Surrogate-model predictions

Co₂FeAl(100) deposited on PbF₂(110) by surrogate r2SCAN+rVV10 (remark: this method failed a lab check: work of separation) -> work of separation 1.26 J/m2
Ca(110) deposited on TiGa₃(001) by surrogate r2SCAN+rVV10 -> work of separation 1.81 J/m2
Cu₃Ge(001) deposited on GaBO₃(101̄1) by surrogate r2SCAN+rVV10 (remark: this method failed a lab check: work of separation) -> work of separation 0.65 J/m2
Fm-3m Al(111) on R-3 MgTiO3(01-12) by surrogate r2SCAN+rVV10 (remark: this method failed a lab check: work of separation) -> work of separation 1.36 J/m2
Fm-3m LaSe(100) on Pca21 PtGeSe(100) by surrogate r2SCAN+rVV10 (remark: this method failed a lab check: work of separation) -> work of separation 2.04 J/m2
ScAl₃(100) deposited on OsP₂(101) by surrogate r2SCAN+rVV10 (remark: this method failed a lab check: work of separation) -> work of separation 3.33 J/m2
monazite-structured LaPO₄(010)–Mo(110) interface by surrogate r2SCAN+rVV10 (remark: this method failed a lab check: a work of adhesion's change between two substrates) -> work of separation 1.02 J/m2
InP(110) deposited on AlWO₄(201̄) by surrogate r2SCAN+rVV10 -> work of separation 0.56 J/m2
RbH(110) deposited on LuNiSb(110) by surrogate r2SCAN+rVV10 -> work of separation 1.27 J/m2
TiO₂(001) (anatase type)–Cu(111) interface by surrogate r2SCAN+rVV10 (remark: this method failed a lab check: a work of adhesion's change between two substrates) -> work of separation 1.07 J/m2
hexagonal NbN(101̄2) deposited on PrOCl(001) by surrogate r2SCAN+rVV10 (remark: this method failed a lab check: work of separation) -> work of separation 0.98 J/m2
Mg(101̄0) deposited on CaZnF₄(001) by surrogate r2SCAN+rVV10 (remark: this method failed a lab check: work of separation) -> work of separation 0.78 J/m2